MnIr<sub>4</sub>Ga<sub>3</sub> (No. 123)
functional: ML-r²SCAN
magnitude of the spin polarization at the Fermi level: 12.5 %

Mn<sub>3</sub>ZnC<sub>2</sub> (No. 194)
functional: ML-r²SCAN
magnitude of the spin polarization at the Fermi level: 7.1 %